A fitted model's guesses for known or invented materials (not simulated directly).

Compound, Space group, System, Theory, Remark, Result
BaTiO₃, R3̄c, "(101̄4) face, from the bulk band edges", ML-HSE06, -, ionisation energy 6.8 eV
DyInCl6, C2, -, ML-r2SCAN+rVV10, 4f levels left out, estimated E_g 4.2 eV
Al₀.₂₅Ga₀.₇₅As₀.₁₂₅Sb₀.₈₇₅–ZnCdTe (Zn content 6.25%) heterointerface grown on GaSb(001), -, -, ML-HSE06 + SOC, this method failed a lab check, barrier height for electrons going from Al₀.₂₅Ga₀.₇₅As₀.₁₂₅Sb₀.₈₇₅ to Zn₀.₀₆₂₅Cd₀.₉₃₇₅Te 0.0 eV
Ga4AsP3, P63mc, -, ML-HSE06, -, estimated E_g 2.0 eV
ZrSc₃Ru₃O, P3̄1m, -, ML-r2SCAN, -, bulk modulus B_0 168 GPa
Hf₃Si₂ on a Ge(100) substrate, -, -, ML-r2SCAN, -, specific interfacial energy 0.8 J m⁻²
LaCoInO₅, R3̄c, -, ML-r2SCAN+U, -, effective mass of a hole (m*_h) 2.5 m0
InTiSe₂, R3m, "neutral Va_In, in the indium-rich limit", ML-r2SCAN+rVV10, -, formation enthalpy 0.2 eV
Ra₂Sb₂O₅, P2₁2₁2₁, (120) face, ML-r2SCAN, -, ionisation energy 4.3 eV
Pm-3m SrTiO3(110) on C2/m MnPS3(001), -, -, ML-r2SCAN+rVV10, this method failed a lab check, work per unit area to separate the interface into two free surfaces 0.3 J m⁻²
CsDyBiSeS₄, P2/c, Sn_Se, ML-DD-RSH-CAM, further charges may be stable; 4f levels left out, transition level ε(0/-) measured from the VBM 1.5 eV
La₂O₂(SeO₄), C2/c, -, ML-r2SCAN, -, ε_s 15
SmNb₄Cr₃Te₁₆, Fmm2, -, ML-r2SCAN+rVV10, -, shear elastic modulus 20 GPa
P63/mmc LiO(0001) on I-42d CuGaS2(110), -, -, ML-r2SCAN+rVV10 with HSE06 band edges, -, barrier height for holes going from LiO to CuGaS₂ 0.5 eV
Cs3PO4, P213, "O migration by the vacancy mechanism, charge: -2, path: the easiest", ML-r2SCAN on a learned potential's paths, -, diffusion barrier 0.5 eV
Y₆GdI₁₀, P1, "(011̄) face, from the bulk band edges", ML-HSE06, -, ionisation energy 3.9 eV